Estimated by a model fitted to DFT

We ran ML-HSE06 on the nearest-neighbour configuration of a single Mo atom replacing La and the Na-on-La substitution in hexagonal La2O3 [P-3m1] (remark: shallow levels aren't counted) and found that its -2/-3 ionization level above the VBM is 4.57 eV.
We ran estimated r2SCAN on Lu on Hf moving with a neighbouring V_Hf, q = -5 in HfO2 [Pca21] (polar orthorhombic) and found that its migration barrier is 2.91 eV.
We ran ML-HSE06 on a complex of an extra Ni atom between lattice sites and a single Ga vacancy at nearest-neighbour separation in wurtzite GaN [P63mc] and found that its stabilization energy of the pair in v_Ga(-1) + Ni_i(+1) → v_Ga–Ni_i(0) is 3.5 eV.
When Ti occupying one In site as a nearest neighbour of one Ni atom in an interstitial position in bixbyite In2O3 is calculated with estimated HSE06, the reaction energy gain for Ti_In(+1) + Ni_i(+2) → Ti_In–Ni_i(+3) is -0.56 eV.
We ran ML-estimated HSE06 on Br_i in the -1 charge state in YOF [R-3m] (rhombohedral) and found that its long-range migration barrier is 1.48 eV.
We ran estimated HSE06 on a complex of a vacant nitrogen site and a Si_i interstitial in orthorhombic Si2N2O and found that its reaction energy gain for v_N(0) + Si_i(+1) → v_N–Si_i(+1) is 4.71 eV.
We ran ML-predicted HSE06 on the Ga_i defect next to the Ge-on-Ga substitution in β-Ga2O3 (remark: shallow levels aren't counted) and found that its ε(+4/+2) above the valence band maximum is 3.11 eV.
We ran ML-predicted HSE06 on Mg on the Si site paired with a Na_Si substitution in β-Si3N4 (remark: shallow levels aren't counted) and found that its transition level above valence band (-3/-4) is 3.06 eV.
When the Na_Sn substitutional defect and Sb on the Sn sublattice side by side in rutile SnO2 is calculated with estimated HSE06, the binding energy of the complex formed via Na_Sn(-3) + Sb_Sn(+1) → Na_Sn–Sb_Sn(-2) is 1.38 eV.
We ran ML-estimated HSE06 on Cl occupying one C site directly beside the Ge_C substitutional defect in C [Fd-3m] and found that its neutral complex dissociation energy is 0.55 eV.
When Cd_Si with a neighbouring V_Si in charge state -1 in 3C-SiC is calculated with ML-estimated r2SCAN, the migration barrier is 4.49 eV.
We ran estimated HSE06 on lutetium at a germanium site next to titanium on the germanium site in rutile GeO2 (remark: shallow levels aren't counted) and found that its transition level below conduction band (+1/0) is 3.51 eV.
We ran estimated HSE06 on the Zr_i defect as a nearest neighbour of Al at a site normally held by Zr in monoclinic ZrO2 and found that its binding energy with the Fermi level at mid-gap is 2.17 eV.
When the Sn_Al-V_N complex in wurtzite AlN is calculated with surrogate HSE06, the binding energy associated with Sn_Al(-1) + v_N(-1) → Sn_Al–v_N(-2) is 2.97 eV.
When one O atom in place of a host Hf atom and Mg substituting for Zr side by side in HfZrO4 [Pc] (an ordered alloy) is calculated with ML-HSE06, the energy gain upon Mg_Zr(-2) + O_Hf(-1) → Mg_Zr–O_Hf(-3) is 0.29 eV.
We ran ML-HSE06 on a Sc_Al substitution next to interstitial Fe in alpha-Al2O3 [R-3c] and found that its binding energy of the complex formed via Sc_Al(0) + Fe_i(+2) → Sc_Al–Fe_i(+2) is 0.3 eV.
We ran estimated r2SCAN on Li on Ga moving with a neighbouring V_Ga with charge -5 in zinc-blende GaP and found that its migration energy is 1.78 eV.
We ran estimated HSE06 on a C_i interstitial next to a F_i interstitial in wurtzite BeO [P63mc] (remark: shallow levels aren't counted) and found that its thermodynamic charge transition level (-1/-3) from the valence band is 6.98 eV.
When a nearest-neighbor pair of a H atom at an interstitial site and a La atom occupying a Cu site in Cu2O [Pn-3m] is calculated with ML-estimated HSE06, the energy lowering upon pairing, La_Cu(+1) + H_i(0) → La_Cu–H_i(+1) is 1.32 eV.
When the first-neighbour pair formed by substitutional Mg on the Ga site and the Mn_i defect in zinc-blende GaSb is calculated with ML-estimated HSE06, the charge-conserving binding energy for Mg_Ga(-1) + Mn_i(+2) → Mg_Ga–Mn_i(+1) is 0.68 eV.
We ran surrogate HSE06 on Cl at a site normally held by S immediately neighbouring substitutional Ni on the Mo site in bulk 2H-MoS2 and found that its neutral binding energy is 1.4 eV.
We ran estimated HSE06 on Ag replacing a Si atom paired with Mg replacing a Si atom in α-quartz SiO2 (remark: shallow levels aren't counted) and found that its ε(-4/-5) above the valence band maximum is 5.42 eV.
We ran ML-HSE06 on a complex of a missing silicon atom and an extra, interstitial copper atom in diamond cubic Si [Fd-3m] and found that its binding energy (positive if they attract) (v_Si(-2) + Cu_i(+1) → v_Si–Cu_i(-1)) is 2.03 eV.
We ran surrogate HSE06 on Ga on W's site next to Ti on W's site in tungstenite (WS2) [P63/mmc] (remark: shallow levels aren't counted) and found that its ε(-1/-2) above the valence band maximum is 0.55 eV.
When Sn on the Zn sublattice adjacent to Si on the S sublattice in cubic ZnS is calculated with ML-estimated HSE06, the binding energy when E_F lies at the valence band's top is 0.07 eV.
We ran estimated HSE06 on a complex of Fe on the B site and a H interstitial in h-BN [P63/mmc] and found that its binding energy (attraction positive) for Fe_B(0) + H_i(+1) → Fe_B–H_i(+1) is 1.03 eV.